Rh3Co4Fe (P-6m2) was studied in ML-HSE, where its estimated energy band gap equals 0.00 eV. Nb19.9Hf8Ta1.8O70.3 glass was studied in ML-r²SCAN (remark: a learned potential made the glass), where its low-frequency dielectric constant equals 20.6. Within ML-r²SCAN+rVV10, AcCsTe2 (R-3m) is found to have an estimated energy band gap of 2.13 eV. a LaAl0.75Sc0.25O3/Ba0.5Sr0.5Sn0.5Ti0.5O3 heterostructure, (001) orientation, at the in-plane lattice constant of SrTiO3 was studied in an ML model of a dielectric-dependent hybrid + spin-orbit coupling (remark: this method failed a lab check), where its valence-band edge of the first layer above that of the second layer equals 0.30 eV. Within an ML model of a learned potential, Si30.1La6.6O49.3N13.9 glass is found to have a density of 3.27 g/cm3. Within ML-r²SCAN, BeNi4Zr (I4/mmm) is found to have a shear modulus of elasticity of 81 GPa. Ga2La9C6 (P-31m) was studied in ML-r²SCAN, where its estimated energy band gap equals 0.00 eV. Bi migration by the vacancy mechanism in BaCaBiSbO6 (P222) (charge: 1, path: the easiest) was studied in ML-r²SCAN on a learned potential's paths, where its migration energy barrier equals 2.39 eV. Within an ML model of a dielectric-dependent hybrid + spin-orbit coupling, a β-Al0.25In0.25Ga1.5O3/β-Al1.5Ga0.5O3 heterostructure, (−201) orientation, at the in-plane lattice constant of β-Al0.25In0.5Ga1.25O3 (remark: this method failed a lab check) is found to have a valence-band edge of the first layer above that of the second layer of 0.40 eV. Within ML-HSE, a (20-1) slab of Al2Hg3Se6 (C2) (from the bulk band edges) is found to have an E_vac − E_VBM of 6.30 eV. Al3InAs2P2 (P21) was studied in ML-r²SCAN+rVV10, where its hole effective mass equals 0.57 m₀. Within ML-r²SCAN, a (110) slab of Bi2Li4S (I4/mmm) is found to have a r²SCAN adsorption energy of F of -1.74 eV.